a-Si0.42Al0.37Ti0.21O1.81 was studied in an ML model of a learned potential, where its volumetric mass density equals 2.67 g/cm3. amorphous Ti60Sc27Sb13 oxide was studied in an ML model of a learned potential, where its volumetric mass density equals 4.29 g/cm3.